Estimates for ideal, clean interfaces

When RuAl(110) on VSi-ended V3Si(001) (A15 structure) is calculated with ML-predicted r²SCAN+rVV10 (remark: this method has passed no lab check, and failed one on pairs that react), the work of separation (WoS) is 4.63 J m-2.